Machine-learning estimates, not calculations

| compound | symmetry | case | functional | remark | result |
|---|---|---|---|---|---|
| HfSiO4 | I41/amd | C on Si's site next to Mn on Hf's site | surrogate hybrid DFT (HSE06) | shallow levels aren't counted | (+/2+) thermodynamic transition level above the valence band edge 0.48 eV |
| zinc-blende GaAs | F-43m | Cd on Ga's site next to interstitial C | ML-hybrid DFT (HSE06) | shallow levels aren't counted | (0/+) thermodynamic transition level above the valence band edge 0.4 eV |
| diamond cubic Si | Fd-3m | Al on Si's site next to interstitial Mn | ML-hybrid DFT (HSE06) | shallow levels aren't counted | (0/+) thermodynamic transition level above the valence band edge 0.88 eV |
| La2O3 | #164 | interstitial phosphorus (P(i)) diffusion, hexagonal, 3+ charge state | ML-predicted hybrid DFT (HSE06) | - | migration barrier 1.89 eV |
| quartz-type GeO2 | - | carbon–sodium defect pair (C(i)–Na(Ge)) | surrogate hybrid DFT (HSE06) | - | binding energy E_b (positive = bound) for neutral defects 6.9 eV |
| α-Al2O3 | #167 | selenium–germanium defect pair (Se(O)–Ge(Al)) | surrogate hybrid DFT (HSE06) | - | binding energy E_b (positive = bound) for Ge(Al)^{•} + Se(O)^{••} ⇌ (Ge(Al)-Se(O))^{•••} -0.66 eV |
| baddeleyite-type HfO2 | - | oxygen–copper defect pair (O(i)–Cu(i)) | estimated hybrid DFT (HSE06) | - | binding energy E_b (positive = bound) for Fermi level in the middle of the gap 1.04 eV |
| zinc-blende SiGe | F-43m | Pt on Si's site next to Y on Si's site, an ordered alloy | estimated hybrid DFT (HSE06) | shallow levels aren't counted | (2-/-) thermodynamic transition level above the valence band edge 0.82 eV |
| α-quartz SiO2 | - | tellurium–aluminum defect pair (Te(O)–Al(Si)) | surrogate hybrid DFT (HSE06) | shallow levels aren't counted | (+/3+) thermodynamic transition level above the valence band edge 1.04 eV |
| hexagonal BN | - | titanium–titanium defect pair (Ti(B)–Ti(B)) | surrogate hybrid DFT (HSE06) | shallow levels aren't counted | (0/+) thermodynamic transition level above the valence band edge 2.7 eV |
| 4H-SiC | - | manganese–sulfur defect pair (Mn(i)–S(C)) | surrogate hybrid DFT (HSE06) | - | binding energy E_b (positive = bound) for neutral defects 0.86 eV |
| 2H-WSe2 | P63/mmc | Ag on W's site next to Zn on W's site | ML-predicted hybrid DFT (HSE06) | shallow levels aren't counted | (2-/-) thermodynamic transition level below the conduction band edge 0.62 eV |
| B4 ZnO | - | nitrogen–beryllium defect pair (N(i)–Be(i)) | ML-predicted hybrid DFT (HSE06) | - | binding energy E_b (positive = bound) for Be(i)^{••} + N(i)′ ⇌ (Be(i)-N(i))^{•} 2.29 eV |
| MgO | #225 | sodium–germanium defect pair (Na(Mg)–Ge(Mg)) | ML-predicted hybrid DFT (HSE06) | - | binding energy E_b (positive = bound) for neutral defects 4.26 eV |
| GaP | F-43m | Sr migration by the vacancy mechanism, zinc-blende, on Ga's site, paired with a vacancy of Ga, charge -4 | ML-estimated DFT (r2SCAN) | - | migration barrier 2.46 eV |
| bixbyite Sc2O3 | - | zirconium–selenium defect pair (Zr(Sc)–Se(O)) | ML-estimated hybrid DFT (HSE06) | - | binding energy E_b (positive = bound) for Se(O)^{••} + Zr(Sc)^{•} ⇌ (Se(O)-Zr(Sc))^{•••} -0.46 eV |